A fitted model's guesses for known or invented materials (not calculations):

Q: What does ML-r2SCAN+rVV10 with HSE06 band edges give for P6/mmm VB2(10-11) on Pmc21 AlInN2(010) [wurtzite (10-10)] (remark: this method failed a lab check)?
A: The n-type SBH is 0.42 eV.

Task: estimate the ML-DFT-r2SCAN result for BaMg2Y in P4/mmm, No. 123.
Answer: B0 26.1 GPa